These calculated values have been blurred a little, so none is exact

approximate HSE06 gives B interstitial in charge state +3 in SiO2 (α-quartz) a migration barrier (along [0 0 1]) of 0.73 eV. approximate HSE06 gives La substituting for Zr directly beside the C_O substitutional defect in monoclinic ZrO2 (remark: the host may rearrange around C_O–La_Zr(+5); C_O–La_Zr(+5) may not be converged) a +5/+3 level relative to the VBM of 2.69 eV. approximate HSE06 gives the S_O-Sn_Hf complex in monoclinic HfO2 (remark: the host may rearrange around S_O–Sn_Hf(+6); S_O–Sn_Hf(+6) may not be converged; a level of S_O–Sn_Hf may be missing) a ε(+6/+4) above the valence band maximum of 0.45 eV. approximate HSE06 predicts that F_int, q = -1 in HfZrO4 (ordered ferroelectric) has a diffusion barrier (along [0 0 1]) of 0.54 eV. approximate HSE06 predicts that a vacancy of S next to a vacancy of Zn in zinc-blende ZnS has a binding energy evaluated at mid-gap of 2.42 eV. approximate HSE06 predicts that one Ge atom in place of a host La atom and F substituting for O side by side in hexagonal La2O3 (remark: the host may rearrange around F_O–Ge_La(-2)) has a ε(0/-2) − E_V of 4.2 eV. approximate HSE06 predicts that the nearest-neighbour configuration of Be substituting for Ga and substitutional Ti on the Ga site in β-Ga2O3 has a binding energy when E_F lies at the conduction band's bottom of -0.3 eV. approximate HSE06 gives germanium substituting for yttrium in bixbyite Y2O3 (remark: some electrons of Ge_Y(-2) may be the host's own) a location of ε(-1/-2) above the valence band edge of 5.09 eV. approximate r2SCAN predicts that Ti_i [+1] in zinc-blende GaAs (unpaired electrons: 3) has an activation energy for migration (in all three dimensions) of 1.56 eV. approximate HSE06 gives the B_Ga-C_N pair in α-GaN (remark: B_Ga–C_N(+3) has rearranged away from the named sites; the host may rearrange around C_N(+3)) a binding energy (positive if they attract) (B_Ga(0) + C_N(+3) → B_Ga–C_N(+3)) of 2.09 eV. approximate r2SCAN predicts that mobile interstitial B in the +1 charge state in Si3N4 (β-phase) has a migration energy (along [0 0 1]) of 0.74 eV. approximate HSE06 gives the interstitial In atom carrying total charge +1 in SiGe (ordered zinc-blende) (remark: In r2SCAN the search met a form with two or more host atoms on other elements' sites, 1.3 eV under the path's top) a migration barrier (in all three dimensions) of 1.18 eV. approximate HSE06 gives lanthanum in place of one hafnium atom paired with nitrogen substituting for oxygen in HfSiO4 (I41/amd) (remark: La_Hf–N_O(+4) may not be converged; the host may rearrange around La_Hf–N_O(+4); N_O(+5) may not be converged; the host may rearrange around N_O(+5)) an energy gain upon La_Hf(-1) + N_O(+5) → La_Hf–N_O(+4) of 1.66 eV. approximate HSE06 gives a Sn atom occupying a C site next to substitutional Sn on the C sublattice in C (Fd-3m) (remark: Sn_C–Sn_C(+2) may not be converged) an energy released by the reaction Sn_C(0) + Sn_C(0) + 2 h⁺ → Sn_C–Sn_C(+2) of -1.7 eV. approximate r2SCAN gives Hf_i [+2] in YF3 (orthorhombic) (remark: At the highest saddle the closed shell isn't the lowest electronic state) a long-range migration barrier (along [0 1 0]) of 1.48 eV. approximate HSE06 gives Ga at a site normally held by Al next to interstitial H in theta-Al2O3 (C2/m) a binding energy (positive if they attract) (Ga_Al(0) + H_i(-1) → Ga_Al–H_i(-1)) of 0.28 eV.